Approximate values: calculated results with some random noise added.

The approximate HSE06 hybrid DFT value of the E_bind for neutral pair from neutral constituents (positive means attraction) for a complex of a vacant silicon site and a fluorine substitutional on oxygen in zircon (ZrSiO4) (remark: F_O–v_Si can rearrange into a lower defect; v_Si(0) can rearrange into a lower defect; the host may rearrange around v_Si(0); v_Si can rearrange into a lower defect) is about 6.17 eV.
The E_bind for neutral pair from neutral constituents (positive means attraction) for a complex of a nitrogen substitutional on oxygen and a chlorine substitutional on oxygen in monoclinic gallium(III) oxide, according to approximate HSE06 hybrid DFT, is about 2.40 eV.
What does approximate HSE06 hybrid DFT give for the E_bind for neutral pair from neutral constituents (positive means attraction) of a complex of the nitrogen self-interstitial and a scandium substitutional on gallium in wurtzite gallium nitride (P6_3mc, No. 186)? 0.59 eV.
We report the approximate HSE06 hybrid DFT E_bind for neutral pair from neutral constituents (positive means attraction) for a complex of a nitrogen substitutional on arsenic and an indium substitutional on gallium in zinc-blende gallium arsenide (F-43m, No. 216) as 0.44 eV.
For reference, the approximate HSE06 hybrid DFT E_bind for neutral pair from neutral constituents (positive means attraction) for a complex of hydrogen at an interstitial site and a vacant boron site in h-boron nitride (P6_3/mmc, No. 194) (remark: v_B can rearrange into a lower defect) is about 5.06 eV.
At the approximate HSE06 hybrid DFT level, the E_bind for neutral pair from neutral constituents (positive means attraction) for Zn on Si's site next to interstitial Si in diamond cubic Si (Fd-3m) (remark: Zn_Si–Si_i(0) has rearranged away from the named sites) is 4.24 eV.
For a complex of a tantalum substitutional on hafnium and a scandium substitutional on hafnium in ordered Hf0.5Zr0.5O2 (Pc, No. 7, ordered alloy structure), the E_bind for neutral pair from neutral constituents (positive means attraction) at the approximate HSE06 hybrid DFT level of theory is about 4.5 eV.
The approximate HSE06 hybrid DFT number for the E_bind for neutral pair from neutral constituents (positive means attraction) of a complex of nickel at an interstitial site and substitutional gallium in diamond cubic silicon (Fd-3m, No. 227) is about 1.14 eV.
[approximate HSE06 hybrid DFT] The E_bind for neutral pair from neutral constituents (positive means attraction) for a complex of a magnesium substitutional on indium and a fluorine substitutional on oxygen in bixbyite indium(III) oxide (Ia-3, No. 206) is about 2.22 eV.
The approximate HSE06 hybrid DFT result for the E_bind for neutral pair from neutral constituents (positive means attraction) of Ti on Mg's site next to a vacancy of O in MgO (Fm-3m) is about 0.56 eV.
In the approximate HSE06 hybrid DFT description of a complex of a zirconium substitutional on indium and a zirconium substitutional on indium in bixbyite indium(III) oxide, the E_bind for neutral pair from neutral constituents (positive means attraction) is about -0.54 eV.
Approximate HSE06 hybrid DFT E_bind for neutral pair from neutral constituents (positive means attraction) for a complex of an oxygen substitutional on nitrogen and a beryllium substitutional on boron in h-boron nitride: about 6.75 eV.
In the approximate HSE06 hybrid DFT description of a complex of substitutional zinc and substitutional selenium in silicon-I, the E_bind for neutral pair from neutral constituents (positive means attraction) is 3.18 eV.
In the approximate HSE06 hybrid DFT description of a complex of a niobium substitutional on hafnium and a magnesium substitutional on hafnium in m-hafnia, the E_bind for neutral pair from neutral constituents (positive means attraction) is 2.36 eV.
For a system consisting of a complex of a phosphorus substitutional on sulfur and a phosphorus substitutional on sulfur in molybdenite (molybdenum disulphide) (P6_3/mmc, No. 194) (remark: P_S–P_S(0) has its parts in two layers), the approximate HSE06 hybrid DFT E_bind for neutral pair from neutral constituents (positive means attraction) is 0.50 eV.
Note on a complex of a silicon substitutional on gallium and a cadmium substitutional on gallium in 3C-gallium phosphide: E_bind for neutral pair from neutral constituents (positive means attraction) with approximate HSE06 hybrid DFT is about 2.92 eV.
